These calculated values have been blurred a little, so none is exact.

For reference, the approximate HSE06 hybrid DFT Em in the (0 0 1) plane for migration of the Pd interstitial in rhombohedral LiTaO₃ (neutral) (remark: In r2SCAN a form with the displaced host atom further from the guest, or the host further rearranged, lies up to 0.4 eV below the lowest compact form) is 0.3 eV.
At the approximate r2SCAN+rVV10 level, the work per unit area to rigidly separate the interface for the Cu(111)/single-layer TiS₃ junction (remark: the sheet didn't stay whole) is 1.92 J/m2.
The approximate r2SCAN meta-GGA binding energy (> 0 is attractive) for (F_O-V_N)′ from F_O′ + V_N× for F on O's site next to a vacancy of N in Si2N2O (Cmc21) (remark: F_O–v_N can rearrange into a lower defect; v_N(0) can rearrange into a lower defect; v_N can rearrange into a lower defect) is about 1.3 eV.
Method: approximate r2SCAN+rVV10 with HSE06 band edges; property: Schottky barrier to the valence band; structure: the Ir₃Si₄(100)/trigonal La₂O₃(011̄1) interface (remark: this method failed a lab check: a barrier's change between two metals on one substrate); value: 3.56 eV.
For reference, the approximate HSE06 hybrid DFT binding energy (> 0 is attractive) for neutral pair from neutral constituents for the V_F-Na_Ca complex in cubic CaF₂ is about 7.53 eV.
The entry for the Oᵢ-W_In complex in bixbyite In₂O₃ (Ia3̄) records the approximate HSE06 hybrid DFT metastable transition level ε(2+/3+) measured down from the CBM as about 1.56 eV.
